| compound | space group | case | method | remark | result |
|---|---|---|---|---|---|
| FrRb₃Au₄ | R-3m | - | ML-r2SCAN+rVV10 | - | estimated band gap 0.78 eV |
| La₅Bi₃Al₈O₂₄ | R3 | temperature: 300 | ML-r2SCAN | - | mean lattice thermal conductivity with one isotope of each element at 300 K by the Boltzmann equation in r2SCAN 2.75 W/(m K) |
| Ca₃Ni₂Ge₈ | Cmmm | - | ML-r2SCAN | - | shear modulus 41.5 GPa |
| amorphous La54Hf26Ti20 oxide | - | - | ML-r2SCAN with HSE06's shift | a learned potential made the glass; this method failed a lab check | estimated Tauc gap 4.67 eV |
| ScRe2 on AlAs(110) | - | - | ML-r2SCAN | - | interface energy 0.61 J/m² |
| amorphous Si₀.₄₄Zn₀.₃₇Bi₀.₁₉O₁.₅₃₅ | - | - | ML-r2SCAN | a learned potential made the glass | static dielectric constant 10.2 |
| Sr₇Ac₂Cu₁₄Te₁₇ | P-3m1 | yttrium-on-copper substitution (Y_Cu) | ML-r2SCAN with HSE06 band edges | further charges may be stable | transition level above valence band (+1/0) 1.09 eV |
| junction between InGaSb (In content 25%) and InGaP (In content 37.5%), pseudomorphic on GaSb(001) | - | - | ML-HSE06+SOC | this method failed a lab check | hole barrier from the first layer into the second 0.65 eV |
| LuNiGa | Cmcm | - | ML-r2SCAN | - | estimated band gap 0.00 eV |
| LuCo₄Ge₂ | P222₁ | - | ML-HSE06 | - | estimated band gap 0.00 eV |
| junction between SiGe (Ge content 3.125%) and SiGe (Ge content 12.5%), pseudomorphic on Si₀.₂₅Ge₀.₇₅(001) | - | - | ML-HSE06+SOC | this method failed a lab check | hole barrier from the first layer into the second -0.05 eV |
| Cd(0001) on W5Si3(101) (W5Si3 structure) | - | - | ML-r2SCAN+rVV10 | this method failed a lab check | work of separation 1.97 J/m² |
| Ba4CaTi5O15 | P4/mmm | - | ML-HSE06 | - | electronic permittivity 5.31 |
| CrPb/HfO₂ interface | - | - | ML-r2SCAN | a learned potential made the glass; this method failed a lab check | effective work function 4.18 eV |
| Nd₇Tl₂SbTe₆ | P3m1 | - | ML-r2SCAN+rVV10 | 4f levels left out | estimated band gap 0.00 eV |
| ZnO(10-10)/V₂AlC interface | - | - | ML-r2SCAN with HSE06 band edges | this method failed a lab check | electron barrier -0.15 eV |
| V3Ir on H-terminated diamond(110) | - | - | ML-r2SCAN with HSE06 band edges | this method failed a lab check | electron barrier 4.73 eV |
| junction between InAsP (P content 50%) and In₀.₆₈₇₅Ga₀.₃₁₂₅As₀.₄₃₇₅P₀.₅₆₂₅, pseudomorphic on GaAs(001) | - | - | ML-HSE06+SOC | this method failed a lab check | electron barrier from the first layer into the second 0.15 eV |
| Mo3Ta on amorphous HfO2 | - | - | ML-r2SCAN | a learned potential made the glass | unrelaxed work of separation 2.88 J/m² |
| CuSr₂O₃(111) slab | P2₁/c | - | ML-r2SCAN+U+rVV10 | - | ionization potential 3.80 eV |
| CsAgPSe3 | P21/c | (10-3) surface | ML-r2SCAN+rVV10 | - | ionization potential 4.79 eV |
| BaCu₂Se₃(010) slab | Imm2 | - | an ML model of the study of adsorption in HSE06 (starting from r2SCAN+rVV10's structures) | - | adsorption energy of O by HSE06 1.82 eV |
| SbCr₂VO₆ | R3 | at a temperature of 300 K | ML-r2SCAN+U | - | isotopically pure lattice thermal conductivity 16.0 W/(m K) |
| amorphous Te₀.₆₂Ti₀.₃₈OxNy (N/(N+O) = 0.33) | - | - | an ML model of a learned potential | - | density 4.70 g/cm³ |
| AgCuF3 | P21/c | (010) surface | ML-r2SCAN+U | - | ionization potential 6.78 eV |
| bilayer YSe3 | - | - | ML-r2SCAN+rVV10 | this method failed a lab check | work of separation 0.372 J/m² |
| C₁₃H₁₁N | Pc | nitrogen self-interstitial (Nᵢ) | an ML model of the study of a defect (r2SCAN, against HSE06's band edges) | further charges may be stable | defect's formation energy in mid-gap, under the growth that favours it 3.07 eV |
| Pnma NiSi(011) on F-43m AlAs(110) | - | - | ML-r2SCAN+rVV10 | this method failed a lab check | work of separation 1.47 J/m² |
| Hf₈Zr₈C₁₂F₉ | R3 | - | ML-r2SCAN | - | formation energy -1.95 eV per atom |
| RaMgCrF₇ | Pmmm | - | ML-r2SCAN+U | - | shear modulus 36.2 GPa |
| amorphous Si₀.₈₅Zr₀.₁₅O₂ | - | - | ML-r2SCAN+rVV10 | a learned potential made the glass | formation energy -3.05 eV/atom |
| InSn6As2Pd | R-3 | - | ML-r2SCAN+rVV10 | - | estimated band gap 0.00 eV |